Within ML-r2SCAN+rVV10 with HSE06 band edges, the cubic ZrRu (100)/tetragonal Ba2HfS4 (001) interface (remark: this method failed a lab check) is found to have an electron barrier of -0.74 eV.